Estimated by a model fitted to DFT

| crystal | method | remark | work of separation W_sep [J/m^2] |
|---|---|---|---|
| Pb(001) on top of B-ended W2B(001) | estimated r2SCAN+rVV10 | this method has passed no lab check, and failed one on pairs that react | 1.43 |
| rhombohedral LiRhO2(10-14)/monoclinic SrGa4O7(100) | estimated r2SCAN+rVV10 | - | 2.09 |
| F-43m ErNiSb(110) on P31c Si3N4(10-10) | estimated r2SCAN+rVV10 | - | 2.37 |
| cubic Ca(111)/orthorhombic ScAlN2(100) [wurtzite (11-20)] | estimated r2SCAN+rVV10 | this method failed a lab check: work of separation | 1.73 |
| tetragonal MoO2(100)/monoclinic TaSb2(20-1) | estimated r2SCAN+rVV10 | - | 0.74 |
| rock-salt KF(100)/tetragonal Ba2ZnN2(001) | estimated r2SCAN+rVV10 | - | 0.4 |
| tetragonal ZrAl3(101)/hexagonal Ti(0001) | estimated r2SCAN+rVV10 | - | 3.77 |
| tetragonal Ba2ZnN2(110)/cubic TiCoSb(110) | estimated r2SCAN+rVV10 | - | 1.73 |
| tetragonal PrOI(001)/TiO2(101) [I41/amd] | estimated r2SCAN+rVV10 | - | 0.23 |
| Pm-3m LaMg(100) on Fdd2 Y3Ge5(011) | estimated r2SCAN+rVV10 | - | 2.69 |
| Fm-3m NbN(100) on I4/mmm WSi2(110) | estimated r2SCAN+rVV10 | - | 2.79 |
| I4/mmm In(001) on I41md NbP(101) | estimated r2SCAN+rVV10 | - | 2 |